Estimated by a model fitted to DFT

P-421c Pd4S(100) on P63mc ZnO(11-20); surrogate r2SCAN+rVV10 (remark: this method failed a lab check: work of separation); interface separation energy 1.83 J m⁻²
Fd-3m ZnGa2O4(100) on P63/mmc AgCoO2(10-10); surrogate r2SCAN+rVV10; interface separation energy 1.1 J m⁻²
cubic ZnSe(111)A with a hexagonal ScTe(10-10) overlayer; surrogate r2SCAN+rVV10 (remark: this method failed a lab check: work of separation); interface separation energy 0.63 J m⁻²
hexagonal Ru(10-10) with a tetragonal ZrSiSe(001) overlayer; surrogate r2SCAN+rVV10; interface separation energy 1.91 J m⁻²